| crystal | symmetry | method | result |
|---|---|---|---|
| Sc4Ir2RhIn | Pmm2 | ML-DFT (r2SCAN) | absorptive part ε2 of the interband dielectric function averaged from 800 to 2500 nm 46.1 |
| trigonal ordered Mg0.5Cd0.5Zr0.5Ti0.5As | P3m1 | ML-r2SCAN+rVV10 | second-order elastic constant C13 44 GPa |
| LaMg2FeGe | I4mm | ML-DFT (r2SCAN) | T_Debye 333 K |
| Hf3B4 | Immm | ML-DFT (r2SCAN) | Pugh ratio (K/G) 1.088 |
| monoclinic CeSnO4 | C2/c | ML-r2SCAN + spin-orbit coupling | linear-in-k valence-band spin-splitting parameter 0.0000 eV Å |
| tetragonal Ho2MgGe2 | P4/mbm | ML-DFT (r2SCAN) | ωp,max 3.26 eV |
| triclinic C12H10RhIP4 | P-1 | ML-r2SCAN+rVV10 shifted to the HSE06 gap | Δn (long-wavelength limit) 0.34 |
| Hf3MoGa2C2 | P-4 | ML-DFT (r2SCAN) | light transmittance τv of a 10 nm layer 22.2 % |